Surrogate-model predictions for real and hypothetical materials (not first-principles results)

When polar orthorhombic hafnia-structured HfO$_2$ (110) with a Pd (111) overlayer is calculated with ML-r²SCAN+rVV10 with HSE06 band edges, the electron injection barrier is 3.47 eV. When Ru(0001) on TeO2(101) (paratellurite structure) is calculated with ML-r²SCAN+rVV10 with HSE06 band edges, the electron injection barrier is 1.83 eV. We ran ML-r²SCAN+rVV10 with HSE06 band edges on LiAlO$_2$ (100) with a Cu$_3$Au (111) overlayer and found that its electron injection barrier is 2.71 eV. When LaPO$_4$ (010) with a Bi (0001) overlayer is calculated with ML-r²SCAN+rVV10 with HSE06 band edges, the electron injection barrier is 3.68 eV. When WO$_3$ (010) with an Au (001) overlayer is calculated with ML-r²SCAN+rVV10 with HSE06 band edges, the electron injection barrier is 0.17 eV. We ran ML-r²SCAN+rVV10 with HSE06 band edges on corundum-structured In$_2$O$_3$ (01$\bar{1}$2) with a Cu$_3$Au (111) overlayer and found that its electron injection barrier is 0.06 eV. We ran ML-r²SCAN+rVV10 with HSE06 band edges on polar orthorhombic hafnia-structured ZrO$_2$ (100) with a Pt$_3$Sn (111) overlayer and found that its electron injection barrier is 1.85 eV. We ran ML-r²SCAN+rVV10 with HSE06 band edges on NaF (001) with a Ru (0001) overlayer and found that its electron injection barrier is 4.35 eV. We ran ML-r²SCAN+rVV10 with HSE06 band edges on LaScO$_3$ (001) with a Rh (111) overlayer and found that its electron injection barrier is 2.79 eV. When YTaO$_4$ (010) with a Zr (0001) overlayer is calculated with ML-r²SCAN+rVV10 with HSE06 band edges, the electron injection barrier is 1.10 eV. When TeO$_2$ (101) with a Ni (111) overlayer is calculated with ML-r²SCAN+rVV10 with HSE06 band edges, the electron injection barrier is 1.76 eV. When Hf-terminated SrHfO$_3$ (101) with a Cu$_3$Au (111) overlayer is calculated with ML-r²SCAN+rVV10 with HSE06 band edges, the electron injection barrier is 2.77 eV. When AlPO$_4$ (10$\bar{1}$2) with a CuPd (110) overlayer is calculated with ML-r²SCAN+rVV10 with HSE06 band edges, the electron injection barrier is 3.23 eV. When NaTaO$_3$ (001) with a Bi (0001) overlayer is calculated with ML-r²SCAN+rVV10 with HSE06 band edges, the electron injection barrier is 0.42 eV. We ran ML-r²SCAN+rVV10 with HSE06 band edges on Pd(111) on MoO3(100) (molybdite structure) and found that its electron injection barrier is 0.40 eV. We ran ML-r²SCAN+rVV10 with HSE06 band edges on Pd(001) on LiGaO2(010) (β-NaFeO2 structure) and found that its electron injection barrier is 2.13 eV. When ThO$_2$ (110) with a Ru (0001) overlayer is calculated with ML-r²SCAN+rVV10 with HSE06 band edges, the electron injection barrier is 3.11 eV. When Mg-terminated KMgF$_3$ (001) with a TiAl (101) overlayer is calculated with ML-r²SCAN+rVV10 with HSE06 band edges, the electron injection barrier is 3.62 eV. When CaTiO$_3$ (001) with a Zn (0001) overlayer is calculated with ML-r²SCAN+rVV10 with HSE06 band edges, the electron injection barrier is 0.25 eV. We ran ML-r²SCAN+rVV10 with HSE06 band edges on Al3Sc(111) on SiC(11−20) (4H structure) and found that its electron injection barrier is 1.42 eV. We ran ML-r²SCAN+rVV10 with HSE06 band edges on LiCl (001) with a TiN (001) overlayer and found that its electron injection barrier is 2.56 eV. We ran ML-r²SCAN+rVV10 with HSE06 band edges on corundum-structured Al$_2$O$_3$ (01$\bar{1}$2) with a K (110) overlayer and found that its electron injection barrier is 2.75 eV. We ran ML-r²SCAN+rVV10 with HSE06 band edges on LaAlO$_3$ (10$\bar{1}$4) with an Os (0001) overlayer and found that its electron injection barrier is 1.89 eV. When CuAlO$_2$ (01$\bar{1}$2) with a Ru (0001) overlayer is calculated with ML-r²SCAN+rVV10 with HSE06 band edges, the electron injection barrier is 1.85 eV.